formula & functional & shortest distance across [Å] \\
\hline
La10Si8O3(10-10)/Si(110), fit 3 & ML-r2SCAN+rVV10 & 2.37 \\
Bi(01-15)/NbC(100) & ML-r2SCAN+rVV10 & 2.84 \\
SiGe(110)/Sr2Nb2O7(010), fit 2 & ML-r2SCAN+rVV10 & 1.72 \\
Cs2TeCl6(100)/Cu2ZnGeS4(110) & ML-r2SCAN+rVV10 & 2.36 \\